Estimates for ideal, clean interfaces

| compound | functional | remark | result |
|---|---|---|---|
| R-3c Ti2O3(01-12) on P63mc MoN(11-20) | ML-predicted r²SCAN+rVV10 | - | interface separation energy 3.26 J/m2 |
| MoGe₂(001) (Pnma) on C(110) (Fd-3m) | ML-predicted r²SCAN+rVV10 | this method failed a lab check: work of separation | interface separation energy 3.89 J/m2 |
| Re(0001) on top of B-ended CuAl2-type W₂B(001) | ML-predicted r²SCAN+rVV10 | this method has passed no lab check, and failed one on pairs that react | work of interfacial separation per unit area 5.37 J/m2 |
| Er(0001) (P6₃/mmc) on MgI₂(0001) (P-3m1) | ML-predicted r²SCAN+rVV10 | this method failed a lab check: work of separation | interface separation energy 0.45 J/m2 |